# Output of a DFT surrogate for real and hypothetical materials (not simulated directly)

formula  method  remark  work of separation [J/m²]
Pm-3m RbCaF3(110) on Pm-3m CsPbF3(100)  ML-r2SCAN+rVV10  this method failed a lab check  0.6
BaSe$_{3}$(001) on a CuGaSe$_{2}$(101) substrate  ML-r2SCAN+rVV10  this method failed a lab check  0.5
Im-3m Fe(100) on I-4 Cu2ZnSnSe4(100)  ML-r2SCAN+rVV10  this method failed a lab check  2.1
MgAu(110) on a CoCr$_{2}$O$_{4}$(111) substrate  ML-r2SCAN+rVV10  this method failed a lab check  1.9
P63/mmc Zr3Al3C5(0001) on Fd-3m Pd13Te3(100)  ML-r2SCAN+rVV10  this method failed a lab check  3.4
Fm-3m LaBi(100) on I41/amd Mo2N(001)  ML-r2SCAN+rVV10  this method failed a lab check  1.8
Immm Ti3B4(001) on I23 Bi12GeO20(110)  ML-r2SCAN+rVV10  this method failed a lab check  3.1
KAs(001) on an AlAsO$_{4}$(10$\bar{1}$2) substrate, fit 2  ML-r2SCAN+rVV10  this method failed a lab check  1.4